Predictions of a model fitted to DFT for possibly hypothetical materials.

When Sb₆Pd₄W₆S₂O₄₃ (space group No. 164) is calculated with ML-DD-r2SCANH with spin-orbit coupling, the estimated electronic band gap is 3.08 eV.
When TiSiTe2O10 (space group Cm) is calculated with ML-evGW0, the estimated electronic band gap is 4.52 eV.
When B24Ge5ZrO48 (space group P2/m) is calculated with ML-HSE06, the estimated electronic band gap is 6.09 eV.
When Mn₂Ra₂Te₃ (space group No. 166) is calculated with ML-HSE06 with spin-orbit coupling, the estimated electronic band gap is 1.43 eV.
When Bi₉Sr₆Ba₅ (space group No. 160) is calculated with ML-HSE06, the estimated electronic band gap is 0.00 eV.
We ran ML-HSE06 on Co₃Sm₃Se₂O₁₃ (space group No. 148) (remark: 4f levels left out) and found that its estimated electronic band gap is 3.46 eV.
We ran ML-HSE06 on MnPd₂Na₂Se₄ (space group No. 25) and found that its estimated electronic band gap is 0.00 eV.
When AlHg₃PSe₃ (space group No. 31) is calculated with ML-HSE06, the estimated electronic band gap is 0.84 eV.
When Pd₃Na₂B (space group No. 191) is calculated with ML-HSE06, the estimated electronic band gap is 0.00 eV.
When KIn6SO14 (space group R3) is calculated with ML-HSE06, the estimated electronic band gap is 0.57 eV.
We ran ML-HSE06 on Pb₆Cd₃Nb₂U₃SeS₂₀ (space group No. 146) and found that its estimated electronic band gap is 1.28 eV.
When C₁₄H₁₈O₄ (space group No. 4) is calculated with ML-HSE06, the estimated electronic band gap is 4.68 eV.
When SrSi₂O₅ (space group No. 2) is calculated with ML-QSGW, the estimated electronic band gap is 9.47 eV.
We ran ML-HSE06 on AcLa₃Si₄O₁₃ (space group No. 2) and found that its estimated electronic band gap is 5.53 eV.
When Cs2BaUSe4 (space group Pmn21) is calculated with ML-HSE06, the estimated electronic band gap is 2.22 eV.
When ZrRhGa (space group Pnma) is calculated with ML-HSE06, the estimated electronic band gap is 0.00 eV.
We ran ML-HSE06 on AgTlTe₂F₁₄ (space group No. 46) and found that its estimated electronic band gap is 3.28 eV.
When BiAu₅Fe₆ (space group No. 121) is calculated with ML-HSE06, the estimated electronic band gap is 0.00 eV.
We ran ML-HSE06 on Zn3Cd3P4 (space group P-3) and found that its estimated electronic band gap is 0.77 eV.
When C₁₁H₁₂ReNO₃ (space group No. 167) is calculated with ML-HSE06, the estimated electronic band gap is 3.90 eV.
When BaAl2Si4S12 (space group P4/mcc) is calculated with ML-HSE06, the estimated electronic band gap is 3.92 eV.
When NaPO2F5 (space group P21/c) is calculated with ML-HSE06 with spin-orbit coupling, the estimated electronic band gap is 5.21 eV.
We ran ML-HSE06 on K3Mg3SnS8 (space group C2/m) and found that its estimated electronic band gap is 1.08 eV.
When CeAsO₃ (space group No. 11) is calculated with ML-HSE06, the estimated electronic band gap is 3.58 eV.